Compound, Space group, System, Theory, Remark, Result
ZnAsO₂Br, Cc, -, ML-r2SCAN, -, ΔH_f -1.3 eV/atom
monolayer MoS2 on graphite, -, -, ML-r²SCAN+rVV10 with HSE06 band edges, this method failed a lab check, n-type Schottky barrier height 0.4 eV
LiFeTi2O6, R3, -, ML-r²SCAN+U, -, G 82 GPa
diamond(110)–Ag₃Sn interface, -, -, ML-r2SCAN, -, areal energy density of the interface 4.5 J m-2
MgSi9Ir9, Pm-3, -, ML-r2SCAN, -, G 85 GPa
TlCoHfS₃ (thallium cobalt hafnium sulfide), P2₁/m, "thallium vacancy migration, ion charge: 3, path: the easiest", ML-r²SCAN+rVV10 on a learned potential's paths, -, diffusion energy barrier 0.7 eV
amorphous Sn32Al28In25Ga15 oxide, -, -, ML-r²SCAN+rVV10, a learned potential made the glass, mass density 5.7 g/cm3
copper(I) sulfide (Cu₂S), Cmc2₁, Sᵢ center, ML-r²SCAN with HSE06 band edges, further charges may be stable, trap level E_t − E_v (0/+) 0.3 eV